In place of calculations or measurements, all entries below give a machine-learned model's estimate of what the named method would yield. Some random noise has been added.

With the estimated HSE06 functional, the binding energy (positive if they attract) (between neutral defects) for Zr at an interstitial site complexed with Sb replacing Cd (Zr_i–Sb_Cd) in zinc-blende cadmium telluride works out to 2.0 eV.
The short answer is that the estimated HSE06 pairing energy for neutral pair from neutral constituents (isolated defects minus complex) for the Nb–Ni complex (Nb_i–Ni_i) in C-type yttria is 1.02 eV.
We consider Al (111) on Hf-terminated HfB₂ (0001) with chlorine at 0.44 monolayer coverage trapped beneath the film (remark: not checked against measurements), for which the estimated r2SCAN relaxed separation work is 0.36 J m⁻².
Estimated HSE06 binding energy (positive if they attract) (between neutral defects) for Mn on Ge's site next to interstitial Zn in zinc-blende SiGe (F-43m, an ordered alloy): 2.16 eV.
Result for an interface between a-Ti₀.₈Zr₀.₂O₂ and Ge (100) containing the tin-on-Ge substitution (remark: an idealized interface; a learned potential made the glass), estimated r2SCAN level, interface segregation energy (lowest-energy interface site minus semiconductor bulk site): -0.7 eV.
Note on a chromium interstitial paired with a lithium interstitial in Si (silicon): binding energy (positive if they attract) (between neutral defects) with estimated HSE06 is about 0.9 eV.
In estimated r2SCAN, the dopant segregation energy (positive if the dopant prefers the semiconductor interior to every interface site) associated with interstitial hafnium at the Si (100) face beneath a layer of Bi (remark: an idealized interface) is -0.70 eV.
Estimated r2SCAN+rVV10 relaxed work of separation for the Pd (111)/tetragonal zirconia-structured ZrO₂ (101) boundary decorated with fluorine impurities at 6.6e14 cm⁻² (remark: this method failed a lab check: a work of adhesion's change between two substrates): 1.5 J m⁻².
The estimated HSE06 data give the complex binding energy (neutral pair from neutral constituents, energy cost of separating the pair) for Cu at an interstitial site next to a substitutional Si impurity at the S site in 2H-MoS₂ as about 1.6 eV.
Our estimated r2SCAN estimate of the relaxed adhesion energy (work per area to split the interface, minimized over which surface keeps the impurity) for a film of Pd (111) on PtCoO₂ (011̄2) with 8.7e14 atoms/cm² of oxygen at the interface (remark: not checked against measurements) is 1.46 J m⁻².
Going by estimated r2SCAN, the interfacial work of separation (both surfaces relaxed, impurity retained by the one that binds it more strongly) for a film of TiN (001) on zinc blende-structured SiC (110) with chlorine at 5.6 atoms per nm² at the interface (remark: not checked against measurements) should be 0.33 J m⁻².
[estimated r2SCAN+rVV10] The relaxed work of separation (impurity left on the energetically preferred surface) for the Cd (0001)-on-MoSi₂ (110) interface carrying 7.6e14 carbon atoms per square centimetre (remark: this method has passed no lab check, and failed one on pairs that react) is 1.40 J m⁻².
Entry for the Mo₃Si/Si (111) interface with sulfur occupying one Si site (remark: an idealized interface): estimated r2SCAN segregation energy (energy change on moving the dopant from inside the semiconductor to its most stable interface site) = -2.8 eV.
We consider one carbon atom in an interstitial position at the buried interface of Zr₂Si-covered SiGe (100) (remark: an idealized interface), for which the estimated r2SCAN dopant segregation energy (best interface site relative to the semiconductor interior, negative if the interface is preferred) is -3.3 eV.
The short answer is that the estimated r2SCAN relaxed work of adhesion for an overlayer of Cu (111) on α-cristobalite-structured SiO₂ (101) with oxygen at 12.2 atoms per nm² at the buried interface (remark: not checked against measurements) is 0.0 J m⁻².
